Formula & Symmetry & System & Method & Remark & Result \\
\hline
Ca2Si & Fm-3m & Si vacancy & ML-r2SCAN with HSE06 band edges & further charges may be stable & (0/1+) CTL above the VBM 0.93 eV \\
orthorhombic SrBi$_2$NiSe$_5$ & Pnma, No. 62 & - & ML-r²SCAN & - & modulus of elasticity in shear 17.6 GPa \\
MnCoRh2 & P4/mmm & - & ML-r²SCAN & - & estimated bandgap 0.00 eV \\
Pa3SbAs2O15 & P-1 & - & ML-r²SCAN & - & electronic part of the relative permittivity at the r²SCAN level 4.07 \\
crystalline Zn$_3$BeC$_4$ on top of a-ZrO$_2$ & - & - & ML-r²SCAN & a learned potential made the glass & unrelaxed work of adhesion 2.21 J m⁻² \\
I4/mmm Na2HgO2(110) on P6/mmm YCu5(11-21) & - & - & ML-r2SCAN+rVV10 & this method failed a lab check & interfacial work of separation 2.13 J m⁻² \\
orthorhombic CsKAgPO$_4$ & Pnma, No. 62 & - & ML-HSE & - & estimated bandgap 4.09 eV \\
orthorhombic Ga$_5$As$_2$PSe$_3$ & Pmm2, No. 25 & at 300 kelvin & ML-r²SCAN & - & isotopically pure lattice thermal conductivity 10.8 W/(m·K) \\